ML estimates for real and hypothetical materials (not calculations):

With ML-r2SCAN with HSE06's shift, we obtain for non-crystalline Al₂₄.₁Nb₁₁.₃O₆₄.₅ (remark: a learned potential made the glass; this method failed a lab check) an estimated Tauc gap of 4.40 eV. Calculations on amorphous Zr36La29Si20N15 oxide with ML-r2SCAN with HSE06's shift (remark: a learned potential made the glass; this method failed a lab check) yield an estimated Tauc gap of 4.66 eV. Calculations on non-crystalline Al–La–O–N (24.9 at.% Al, 20.4 at.% La, 27.9 at.% O and 26.8 at.% N) with ML-r2SCAN with HSE06's shift (remark: a learned potential made the glass; this method failed a lab check) yield an estimated Tauc gap of 3.48 eV. Calculations on non-crystalline BaAsSbSe (atomic ratio Ba:As:Sb:Se = 26:11:11:52) with ML-r2SCAN with HSE06's shift (remark: a learned potential made the glass; this method failed a lab check) yield an estimated Tauc gap of 1.93 eV. Calculations on non-crystalline AlTeSe (atomic ratio Al:Te:Se = 14:3:83) with ML-r2SCAN with HSE06's shift (remark: a learned potential made the glass; this method failed a lab check) yield an estimated Tauc gap of 1.31 eV. With ML-r2SCAN with HSE06's shift, we obtain for non-crystalline Zr₁₉.₇Si₁₀.₇Hf₃O₆₆.₇ (remark: a learned potential made the glass; this method failed a lab check) an estimated Tauc gap of 5.38 eV. Calculations on non-crystalline Si₂₀Ge₁₃.₃O₆₆.₇ with ML-r2SCAN with HSE06's shift (remark: a learned potential made the glass; this method failed a lab check) yield an estimated Tauc gap of 5.78 eV. Calculations on non-crystalline Hf–Si–B–O–N (32.2 at.% Hf, 3.4 at.% Si, 2.7 at.% B, 34.5 at.% O and 27.1 at.% N) with ML-r2SCAN with HSE06's shift (remark: a learned potential made the glass; this method failed a lab check) yield an estimated Tauc gap of 3.50 eV. With ML-r2SCAN with HSE06's shift, we obtain for non-crystalline Ta₂₁.₄Si₆.₂Te₂.₁O₇₀.₂ (remark: a learned potential made the glass; this method failed a lab check) an estimated Tauc gap of 4.67 eV. Calculations on amorphous P90C10 oxide with ML-r2SCAN with HSE06's shift (remark: a learned potential made the glass; this method failed a lab check) yield an estimated Tauc gap of 7.08 eV. Calculations on non-crystalline ZrPSeS (atomic ratio Zr:P:Se:S = 31:3:52:14) with ML-r2SCAN with HSE06's shift (remark: a learned potential made the glass; this method failed a lab check) yield an estimated Tauc gap of 1.92 eV. Calculations on amorphous Ta87Nb13 oxide with ML-r2SCAN with HSE06's shift (remark: a learned potential made the glass; this method failed a lab check) yield an estimated Tauc gap of 4.50 eV. Calculations on non-crystalline Al₁₈.₂Nb₁₅.₅O₆₆.₂ with ML-r2SCAN with HSE06's shift (remark: a learned potential made the glass; this method failed a lab check) yield an estimated Tauc gap of 4.37 eV. Calculations on amorphous 22Ta<sub>2</sub>O<sub>5</sub>·37.8WO<sub>3</sub>·24.4GeO<sub>2</sub>·15.9HfO<sub>2</sub> with ML-r2SCAN with HSE06's shift (remark: a learned potential made the glass; this method failed a lab check) yield an estimated Tauc gap of 4.31 eV. With ML-r2SCAN with HSE06's shift, we obtain for non-crystalline Zr–Hf–O–N (23.4 at.% Zr, 12.1 at.% Hf, 51.6 at.% O and 12.9 at.% N) (remark: a learned potential made the glass; this method failed a lab check) an estimated Tauc gap of 3.69 eV. With ML-r2SCAN with HSE06's shift, we obtain for non-crystalline Hf₁₄.₁Al₁₁.₆Zr₉.₅O₆₄.₇ (remark: a learned potential made the glass; this method failed a lab check) an estimated Tauc gap of 5.41 eV.